Surrogate-model predictions

compound & theory & remark & work of separation [J/m²] \\
\hline
Pm-3m TiTc(100) on R-3c AlF3(01-12) & ML-predicted r2SCAN+rVV10 & this method failed a lab check: work of separation & 0.73 \\
Cu₃Au (100)/Tm₂O₂S (0001) & ML-predicted r2SCAN+rVV10 & this method failed a lab check: work of separation & 1.46 \\